Machine-learning estimates, not calculations

When the Cu_i–F_i pair in alpha-quartz SiO2 (P3_221) is calculated with ML-HSE (remark: shallow levels aren't counted), the (0/2-) thermodynamic transition level above the valence band edge is 6.74 eV. When the Ag_In–Zn_In pair in bixbyite In2O3 is calculated with ML-estimated HSE, the binding energy Eb (positive = bound) for Ag_In (q = 0) + Zn_In (q = 0) ⇌ (Ag_In–Zn_In) (q = 0) is 0.93 eV. When the La_Zr–K_i pair in monoclinic ZrO2 is calculated with estimated HSE, the binding energy Eb (positive = bound) for Fermi level at the conduction band minimum is 0.2 eV. We ran ML-predicted r²SCAN on diffusion of interstitial S in AlAs (+2 charge state) and found that its migration barrier is 1.3 eV.